This document contains no calculations or measurements, only machine-learned estimates of what each named method would give. Some random noise has been added.

In the case of the N interstitial at the boundary between SiGe(110) and a film of RhSi (remark: an idealized interface), the segregation energy (dopant energy at the best interface site minus that inside the semiconductor) from ML-predicted r2SCAN is -2.4 eV.
Property: solute segregation energy (energy with the dopant at its preferred interface site less that with it in the semiconductor); system: the Te-on-Si substitution at the buried interface of V5Si3-covered SiGe(001) (remark: an idealized interface); ML-predicted r2SCAN value: -2.7 eV.
The short answer is that the ML-predicted r2SCAN segregation energy for Ru on Si(111) with substitutional Te at the interface (remark: an idealized interface) is about -1.7 eV.
Question: For the Co interstitial at the interface of Sc3In on Si(110) (remark: an idealized interface), what is the interface segregation energy (referenced to the dopant inside the semiconductor, negative if the best interface site attracts it) in ML-predicted r2SCAN? Answer: -2.1 eV.
The value we adopt for the ML-predicted r2SCAN solute segregation energy (energy with the dopant at its preferred interface site less that with it in the semiconductor) of Al at a site normally held by Si at an interface site in the Li/Si(111) stack (remark: an idealized interface) is about -1.0 eV.
Modelling the Ag_i defect sitting between the PtGe2 film and the Ge(001) surface (remark: an idealized interface) with ML-predicted r2SCAN, one finds that the interface segregation energy (lowest-energy interface site minus semiconductor bulk site) is -2.42 eV.
Checked the ML-predicted r2SCAN segregation energy (final minus initial energy as the dopant leaves the semiconductor interior for the best interface site) for As at a site normally held by Ge at the interface of Ge(111) with an overlayer of PtGe2 (CaCl2 type) (remark: an idealized interface) and got -0.97 eV.
ML-predicted r2SCAN predicts the segregation energy (energy change on moving the dopant from inside the semiconductor to its most stable interface site) for the TiSi/Ge(111) interface with substitutional B on the Ge site (remark: an idealized interface) to be -1.0 eV.
The value we adopt for the ML-predicted r2SCAN best-site segregation energy of an extra Al atom between lattice sites at the boundary between SiGe(001) and a film of CaSi (remark: an idealized interface) is -1.8 eV.
Here the segregation energy (energy change on moving the dopant from inside the semiconductor to its most stable interface site) for a single Mo interstitial at the junction of amorphous ZrO1.71N0.19 and SiGe3(001) (remark: an idealized interface; a learned potential made the glass) is given by ML-predicted r2SCAN as -1.27 eV.
The short answer is that the ML-predicted r2SCAN interfacial segregation energy (energy at the preferred interface site, taking the semiconductor interior as zero) for an extra S atom between lattice sites at the boundary between Ge(001) and a film of LaSi2 (ThSi2 type) (remark: an idealized interface) is -3.6 eV.
Our ML-predicted r2SCAN estimate of the energy of segregation (dopant at the optimal interface site minus dopant in the semiconductor) for an extra B atom between lattice sites at the junction of W5Si3 and Si(111) (remark: an idealized interface) is -3.0 eV.
For the dopant segregation energy of W at an interstitial site in the interfacial region of Er3Si5 (AlB2 type with ordered vacancies)/Si(110) (remark: an idealized interface), ML-predicted r2SCAN yields -2.6 eV.
Density functional theory with ML-predicted r2SCAN puts the bulk-to-interface segregation energy for an interstitial Nb atom sitting between the Nb5Si3 film and the Ge(001) surface (remark: an idealized interface) at about -3.3 eV.
With exchange and correlation described by ML-predicted r2SCAN, the dopant segregation energy (best interface site relative to the semiconductor interior, negative if the interface is preferred) for the TiRh3/Si(001) heterointerface hosting a single Pt interstitial (remark: an idealized interface) is about -2.2 eV.
